# Neural-network predictions for known or invented materials

Task: estimate the ML-r2SCAN+rVV10 result for NaGa2As2 [#77].
Answer: formation energy -0.40 eV/atom